These calculated values have been blurred a little, so none is exact.

Turning to Pb2ZrTiO6(110) [perovskite (100)] with a bcc W(110) overlayer (remark: this method failed a lab check: work of separation), the approximate r2SCAN+rVV10 work of separation amounts to about 2.24 J/m^2.
Checked the approximate r2SCAN+rVV10 work of separation for ferroelectric orthorhombic HfO2(100) with a SrSn2As2(0001) overlayer (remark: this method failed a lab check: work of separation) and got 0.3 J/m^2.
We consider a film of Cu(001) on Ti-ended 211 MAX-type Ti2SC(0001), for which the approximate r2SCAN+rVV10 work of separation is about 3.96 J/m^2.
Approximate r2SCAN+rVV10 work of separation for ZnSe(110) with a rhombohedral MoS2(0001) overlayer: 0.38 J/m^2.
For a system consisting of GaAs(110) with a CaTiO3(001) overlayer, the approximate r2SCAN+rVV10 work of separation is 1.0 J/m^2.
Note that the approximate r2SCAN+rVV10 work of separation for CuSbS2(001) with a ZrS2(0001) overlayer is 0.23 J/m^2.
The approximate r2SCAN+rVV10 functional places the work of separation for a film of Sc(0001) on orthorhombic perovskite-type LaScO3(001) (remark: this method failed a lab check: a work of adhesion's change between two substrates) at 1.96 J/m^2.
The work of separation for ZrH2(101) with a VB2(10-11) overlayer, according to approximate r2SCAN+rVV10, is about 3.0 J/m^2.
Applied to a film of CuAu(101) on W-ended tungsten carbide-type WC(0001), approximate r2SCAN+rVV10 gives the work of separation as 3.70 J/m^2.
For CsO(010) with an AuSn(0001) overlayer (remark: this method failed a lab check: work of separation), the work of separation at the approximate r2SCAN+rVV10 level of theory is 0.93 J/m^2.
As for I4/mmm K2HgO2(001) on Fm-3m RbH(100), the work of separation with approximate r2SCAN+rVV10 comes out at 0.73 J/m^2.
What does approximate r2SCAN+rVV10 give for the work of separation of a film of Pd(001) on SrO-ended cubic perovskite-type SrTiO3(001) (remark: this method failed a lab check: a work of adhesion's change between two substrates)? 1.5 J/m^2.
